To the reader: each result here is what a machine-learned model estimates the named functional would give, not a calculation or measurement. Some random noise has been added.

Applied to Al(111) deposited over C at 1/4 monolayer coverage on MgB-terminated MgB2(10-14) (remark: this method has passed no lab check, and failed one on pairs that react), ML-predicted r2SCAN+rVV10 gives the work of separation after relaxation as about 2.24 J m-2.
Entry for W(110) in contact with Ti2N(111) across an interface containing Mn at 8.3 atoms per nm² (remark: this method has passed no lab check, and failed one on pairs that react): ML-predicted r2SCAN+rVV10 separation energy per unit area (after relaxation, impurity kept on the side that minimizes the energy) = 4.15 J m-2.
At the ML-predicted r2SCAN+rVV10 level, the work of separation for Au(001) on IrSi(011) with H at 1/3 monolayer coverage between them (remark: this method has passed no lab check, and failed one on pairs that react) is about 2.2 J m-2.
What does ML-predicted r2SCAN+rVV10 give for the relaxed interfacial work of separation of the Ag(111)/baddeleyite-structured HfO2(001) boundary decorated with 1.2e15 S atoms per square centimetre (remark: this method failed a lab check: a work of adhesion's change between two substrates)? 0.5 J m-2.
The interfacial work of separation (both surfaces relaxed, impurity retained by the one that binds it more strongly) that ML-predicted r2SCAN+rVV10 assigns to the interface between Ca(111) and Sc2O3(110) containing 7.3e14 H atoms per square centimetre (remark: this method failed a lab check: a work of adhesion's change between two substrates) is 1.5 J m-2.
For a layer of Ag(111) on a substrate of OsB2(210) with O at a coverage of 1 ML sandwiched between them (remark: this method has passed no lab check, and failed one on pairs that react), we find the ML-predicted r2SCAN+rVV10 work of separation (relaxed, with the impurity staying on whichever surface gives the lower energy) to be 0.6 J m-2.
